Learned estimates of DFT results

We ran ML-r2SCAN meta-GGA on CoErC (P4_2/mmc, #131) and found that its ΔHf is -0.4 eV per atom.

We ran ML-r2SCAN meta-GGA on Co3Pt2Cu3 (P4mm) and found that its estimated E_gap is 0.0 eV.

We ran ML-r2SCAN meta-GGA on a PbSi gate electrode on a-Al2O3 (remark: a learned potential made the glass) and found that its unrelaxed work of adhesion is 0.4 J/m2.

When PtS2 monolayer/Ag (110) is calculated with ML-r²SCAN+rVV10, the rigid work of separation is 0.9 J/m2.

When Ca3Ag2Rh7 (R-3m) is calculated with ML-r2SCAN meta-GGA, the K0 is 131 GPa.

When Pt3AgPd2 (P-3m1) is calculated with ML-r2SCAN meta-GGA, the ΔHf is 0.0 eV per atom.

When a film of rock-salt LiF (100) on bcc Ta (110) is calculated with ML-r²SCAN+rVV10 (remark: this method failed a lab check), the work of separation W_sep is 0.7 J/m2.

When Pr migration by the vacancy mechanism in Pr2O2(SiN2) (P-3m1) (charge: 3, path: the easiest) is calculated with ML-r²SCAN on a learned potential's paths, the migration barrier is 2.5 eV.